{"compound": "As3Sn4Sr2Zn", "space_group": "I-4m2", "method": "ML-DFT-r2SCAN", "cohesion energy [eV per atom]": 3.14}
{"compound": "Fe8Mg5Sc5Y3", "space_group": "P312", "method": "ML-DFT-r2SCAN", "cohesion energy [eV per atom]": 3.70}